Within ML-HSE06, K$_{3}$GaP$_{2}$H$_{11}$ in P-6, No. 174 is found to have an estimated direct band gap of 4.5 eV.